Surrogate-model predictions

rutile TiO2, As replacing a Ti atom next to substitutional Br on the O sublattice
functional: ML-estimated HSE06
remark: shallow levels aren't counted
thermodynamic +2/0 level above the valence band: 2.73 eV

CdTe, +3 state of the Br_Te–V_Te complex, zinc-blende
functional: ML-r2SCAN
activation energy for migration: 1.11 eV

α-Al2O3, La at a site normally held by Al and a single Na interstitial side by side
functional: surrogate HSE06
energy lowering upon pairing, La_Al(+2) + Na_i(+1) → La_Al–Na_i(+3): -0.29 eV

c-Si, first-neighbour pair formed by one N atom in an interstitial position and substitutional Pt on the Si site
functional: ML-predicted HSE06
binding energy of the complex formed via Pt_Si(0) + N_i(+1) → Pt_Si–N_i(+1): 1.31 eV

wurtzite GaN (P63mc), complex of Li at a Ga site and a K atom at an interstitial site
functional: estimated HSE06
remark: shallow levels aren't counted
location of ε(0/-1) above the valence band edge: 0.67 eV

α-quartz SiO2, As on Si's site next to interstitial K
functional: estimated HSE06
complex binding energy with E_F at the conduction band's bottom: 0.68 eV

cubic GaAs, Te in place of one As atom beside Hf replacing a Ga atom
functional: ML-estimated HSE06
remark: shallow levels aren't counted
E(+2/0) − E_VBM: 1.21 eV

c-In2O3, 1NN complex of a single Na atom replacing In with Cr at an interstitial site
functional: estimated HSE06
remark: shallow levels aren't counted
transition level above valence band (+2/+1): 0.54 eV

bulk hexagonal BN, La on the B sublattice next to the Cl_N substitutional defect
functional: estimated HSE06
remark: shallow levels aren't counted
ε(+2/+1) referenced to the valence band edge: 2.6 eV

bixbyite Sc2O3, Cu(i)^+1
functional: surrogate r2SCAN
migration barrier: 0.89 eV

hexagonal La2O3, Li_i defect and the N interstitial side by side
functional: ML-HSE06
binding energy (positive if they attract) (Li_i(+1) + N_i(-1) → Li_i–N_i(0)): 0.45 eV

molybdenite (MoS2) (P63/mmc), C-on-Mo substitution adjacent to a single Fe atom replacing Mo
functional: ML-estimated HSE06
complex binding energy with E_F at mid-gap: 0.03 eV

rock-salt MgO, -2 state of Ag on Mg moving with a neighbouring V_Mg
functional: ML-estimated r2SCAN
rate-limiting migration barrier: 2.11 eV

2H-WSe2 (P63/mmc), P on W's site next to interstitial vanadium (V, which isn't a vacancy)
functional: ML-estimated HSE06
binding energy (positive if they attract) (between neutral defects): 1.84 eV

m-ZrO2, W substituting for Zr with Lu at a site normally held by Zr as its nearest neighbour
functional: estimated HSE06
reaction energy gain for Lu_Zr(-1) + W_Zr(+2) → Lu_Zr–W_Zr(+1): 0.56 eV

wurtzite AlN (P63mc), Ag occupying one Al site directly beside one Ti atom in place of a host Al atom
functional: ML-predicted HSE06
E_B (neutral): 3.16 eV

beta-Si3N4 (P63/m), Li occupying one Si site in the first coordination shell of B on the Si sublattice
functional: estimated HSE06
binding energy (positive if they attract) (between neutral defects): 1.09 eV

monoclinic Ga2O3, nearest-neighbor pair of Se replacing an O atom and Mo on the Ga site
functional: ML-estimated HSE06
remark: shallow levels aren't counted
charge transition level (+3/+2) below the conduction band minimum: 2.82 eV

crystalline InGaZnO4, with Ga and Zn ordered in rows, Ta occupying one Ga site as a nearest neighbour of Sn substituting for In
functional: estimated HSE06
binding energy for all-neutral constituents: -0.5 eV

Hf0.5Zr0.5O2 in hafnia's polar orthorhombic form, with Hf and Zr in alternate (001) planes, Sr on Hf's site next to a vacancy of Zr
functional: estimated HSE06
binding energy (positive if they attract) (Sr_Hf(-2) + v_Zr(-4) → Sr_Hf–v_Zr(-6)): -0.68 eV

4H-SiC (P63mc), O occupying one Si site paired with Mg substituting for C at nearest-neighbour distance
functional: ML-predicted HSE06
remark: shallow levels aren't counted
-1/-2 charge-state transition energy above the VBM: 2.48 eV

zinc-blende AlAs, Ni in place of one Al atom next to Te in place of one As atom
functional: estimated HSE06
remark: shallow levels aren't counted
position of the +1/0 level above the VBM: 0.18 eV

germanium, interstitial Co and the V_Ge defect on neighbouring sites
functional: ML-HSE06
defect-pair binding energy for v_Ge(-2) + Co_i(+1) → v_Ge–Co_i(-1): 1.48 eV

zinc-blende ZnTe, complex of C substituting for Te and In in place of one Zn atom
functional: ML-estimated HSE06
fixed-charge binding energy for C_Te(0) + In_Zn(+1) → C_Te–In_Zn(+1): 0.36 eV